Estimated by a model fitted to DFT

Calculations on B(112̄0) on ScAlO₃(100) with surrogate r2SCAN+rVV10 yield a work of separation per unit area of 3.07 J/m^2.

With surrogate r2SCAN+rVV10, we obtain for CsCuO(010) on t-HfO₂(101) a work of separation per unit area of 0.49 J/m^2.